Estimates for ideal, clean interfaces

- CuAl (001)/TiC (100): ML-predicted r2SCAN+rVV10 work of separation 2.23 J/m²
- Tc (101̄0)/NdTe (100): ML-predicted r2SCAN+rVV10 work of separation 2.48 J/m²
- Ti₃B₄ (001)/Ag (100): ML-predicted r2SCAN+rVV10 work of separation 2.4 J/m²
- SrMoO₄ (001)/Sr₄As₂O (001): ML-predicted r2SCAN+rVV10 work of separation 0.58 J/m²